# A fitted model's guesses for materials that may not exist

We ran ML-RPBE on the (001) surface of Tb2SnS4 (P2/m) and found that its adsorption energy of atomic nitrogen at the GGA-RPBE level is 1.76 eV.
When a (100) slab of BaB2O4 (barium metaborate) (Pnma, orthorhombic) is calculated with ML-RPBE, the adsorption energy of atomic nitrogen at the GGA-RPBE level is 2.85 eV.
We ran ML-RPBE on a (010) slab of Ca4AgN (Cmcm, orthorhombic) and found that its adsorption energy of atomic oxygen at the GGA-RPBE level is -2.28 eV.
When a (0001) slab of Tc2Ru2C (P6_3/mmc, hexagonal) is calculated with ML-RPBE, the adsorption energy of atomic oxygen at the GGA-RPBE level is -0.31 eV.
We ran ML-r2SCAN meta-GGA on the (110) surface of Ti3VIr (Pm-3m) and found that its ΔE_ads(NH3) at the r²SCAN level is -1.32 eV.
When a (321) slab of W3B2 (I4_1/amd, tetragonal) is calculated with an ML model of the study of adsorption in HSE06 (starting from r2SCAN's structures), the HSE06-calculated oxygen adsorption energy ΔE_O is -1.37 eV.
When a (10-10) slab of SrAl2O4 (strontium monoaluminate) (P6_3, hexagonal) is calculated with ML-r2SCAN meta-GGA, the meta-GGA (r2SCAN) adsorption energy for *H is -0.23 eV.
We ran an ML model of the study of adsorption in HSE06+D4 (starting from r2SCAN's structures) on the (10-1) surface of C9H12N4O (P21) and found that its adsorption energy of fluorine from HSE06 with the D4 dispersion correction is 0.90 eV.
When a (100) slab of Mg4Pd3Cu (Im-3m, cubic) is calculated with ML-RPBE, the adsorption energy of atomic hydrogen at the GGA-RPBE level is -0.22 eV.
When a (110) slab of LiGaTe2 (lithium gallium ditelluride) (I-42d, tetragonal) is calculated with an ML model of the study of adsorption in HSE06 (starting from r2SCAN+rVV10's structures), the energy of adsorption of CO from the Heyd–Scuseria–Ernzerhof (HSE06) functional is -0.31 eV.
When the (101) surface of La3RhCa7 (Cmcm) is calculated with an ML model of the study of adsorption in HSE06+D4 (starting from r2SCAN's structures), the adsorption energy of oxygen from HSE06 with the D4 dispersion correction is -3.35 eV.
We ran an ML model of the study of adsorption in HSE06+D4 (starting from r2SCAN's structures) on the (001) surface of Rh3Te (I-4) and found that its adsorption energy of hydrogen from HSE06 with the D4 dispersion correction is -0.73 eV.
We ran ML-RPBE on a (10-10) slab of ScFe3 (P6_3/mmc, hexagonal) and found that its adsorption energy of atomic chlorine at the GGA-RPBE level is -2.35 eV.
When a (104) slab of Lu3MgRu2 (P4/mmm, tetragonal) is calculated with ML-RPBE, the adsorption energy of atomic nitrogen at the GGA-RPBE level is -1.53 eV.
We ran ML-RPBE on a (001) slab of WSi3 (I4/mmm, tetragonal) and found that its CH3 adsorption energy (RPBE) is 0.26 eV.
We ran ML-RPBE on a (001) slab of Mn3Cu (Cmcm, orthorhombic) and found that its adsorption energy of atomic oxygen at the GGA-RPBE level is -1.11 eV.